Compound; Symmetry; Method; Conduction-band effective mass [mₑ]
Li3NbS4; #31; ML-DFT-r2SCAN; 3.1
CsAuAsSeTe2; #12; ML-r2SCAN+rVV10; 0.31
chromyl fluoride; #4; ML-r2SCAN+rVV10; 9.3
Ba3LaCu4O8; #26; ML-DFT-r2SCAN; 1.13
BaAu3GaS4; #19; ML-r2SCAN+rVV10; 0.52
Na5InF8; #82; ML-DFT-r2SCAN; 0.66
Sr4Pr2VSb3O16; P21/c; ML-DFT-r2SCAN; 2.09
CdBeSe2; #26; ML-DFT-r2SCAN; 0.194
Rb2MgCl4; #139; ML-r2SCAN+rVV10; 0.43
KFe(SeO5)(SeO4); #11; ML-r2SCAN+U; 14.5
NaBaBSe3; #6; ML-r2SCAN+rVV10; 1.06
Zn2(O2)Cl2; #12; ML-DFT-r2SCAN; 1.24